Co(0001) on CeO2(110) (fluorite structure) by ML-r2SCAN+rVV10 with HSE06 band edges => n-type SBH 0.8 eV
Na(110)/MoO3(100) stack by ML-r2SCAN+rVV10 with HSE06 band edges => n-type SBH 0.3 eV
Ta(110)/WO3(010) stack by ML-r2SCAN+rVV10 with HSE06 band edges => n-type SBH -0.2 eV
Al(001)/MgTiO3(0001) stack by ML-r2SCAN+rVV10 with HSE06 band edges => n-type SBH 1.1 eV
Cu(111)/BaSO4(100) stack by ML-r2SCAN+rVV10 with HSE06 band edges => n-type SBH 3.3 eV
Os(0001)/LaAlO3(10−10) stack by ML-r2SCAN+rVV10 with HSE06 band edges => n-type SBH 2.2 eV
Cd(0001)/V2O5(001) stack by ML-r2SCAN+rVV10 with HSE06 band edges => n-type SBH 0.5 eV
Ce(001)/ThO2(110) stack by ML-r2SCAN+rVV10 with HSE06 band edges => n-type SBH 1.6 eV
Zn(0001)/InTaO4(−111) stack by ML-r2SCAN+rVV10 with HSE06 band edges => n-type SBH 1.7 eV
Bi(0001)/Mg-terminated KMgF3(001) stack by ML-r2SCAN+rVV10 with HSE06 band edges => n-type SBH 5.0 eV
Au(001)/YTaO4(−111) stack by ML-r2SCAN+rVV10 with HSE06 band edges => n-type SBH 2.3 eV
V(110)/SrF2(110) stack by ML-r2SCAN+rVV10 with HSE06 band edges => n-type SBH 2.4 eV